{"compound": "AlInS₃O₁₂", "space_group": "R3̄", "method": "ML-r²SCAN+U and HSE06", "static dielectric constant κ": 6.0}
{"compound": "Bi₂Ni₂O₅", "space_group": "P2₁2₁2", "method": "ML-r²SCAN+U and HSE06", "static dielectric constant κ": 22}
{"compound": "TmBiTe₃", "space_group": "R3̄m", "method": "ML-r²SCAN and r²SCAN+rVV10", "static dielectric constant κ": 29}
{"compound": "CsTlBr₄", "space_group": "P2₁2₁2₁", "method": "ML-r²SCAN and r²SCAN+rVV10", "static dielectric constant κ": 7}
{"compound": "Zn₁₅Sn₂GeRuSe₁₂S₇", "space_group": "P2₁/c", "method": "ML-HSE06+D3", "static dielectric constant κ": 12}
{"compound": "Sr₂₃CuW₇ReO₄₈", "space_group": "P1", "method": "ML-r²SCAN", "static dielectric constant κ": 21}
{"compound": "Lu2IrO6", "space_group": "P42/mnm", "method": "ML-PBEsol+U", "static dielectric constant κ": 24}
{"compound": "Sr₂LaMoW₂O₁₂", "space_group": "P2₁2₁2₁", "method": "ML-r²SCAN and HSE06", "static dielectric constant κ": 17}